Neural-network predictions for materials that may not exist (not calculations).

Crystal, Symmetry, Theory, Hole mass [m_e]
Rb3Nb3ZnFeO9, Cc, ML-r²SCAN, 5.7
Se14H18Ti2O5, P-1, ML-r2SCAN+rVV10, 3.9
Fe2CO2F6, R3, ML-r2SCAN+rVV10, 16.3
Sn5(AsO4)3F, P-1, ML-r²SCAN, 2.26
KRuS2, C2/c, ML-r2SCAN+rVV10, 1.45
InAlS2, C2/c, ML-r2SCAN+rVV10, 0.46
Ca7H12I2, P-6, ML-r²SCAN, 2.72
C2S2Cl4, P21/c, ML-r2SCAN+rVV10, 5.7
LuPO4, P6422, ML-r²SCAN, 3.5
Si24Se47S, P1, ML-r2SCAN+rVV10, 3.9
NaYS2, R-3m, ML-r2SCAN+rVV10, 1.04
Cs2K2V2S4O3, Pnma, ML-r2SCAN+rVV10, 3.5
Fr2SiAs2, Ibam, ML-r2SCAN+rVV10, 0.77
Sm2Mo2O7, I41/a, ML-r2SCAN+U, 1.87
Rb2TcBr6, R-3, ML-r2SCAN+rVV10, 2.53
K4La2CePrS8, P-3m1, ML-r2SCAN+rVV10, 48